{"formula": "LiAl7O2N6", "sg": "Pmc2_1", "xc": "ML-r2SCAN", "static k value": 7.9}
{"formula": "B5Y2Lu7O21", "sg": "R3", "xc": "ML-r2SCAN", "static k value": 11.9}
{"formula": "gadolinium calcium oxide (Gd2CaO4)", "sg": "C2/m", "xc": "ML-r2SCAN+U, with HSE06's ε∞", "static k value": 18.9}
{"formula": "potassium lithium gallium oxide (K2Li3GaO4)", "sg": "Ibam", "xc": "ML-r2SCAN", "static k value": 9.3}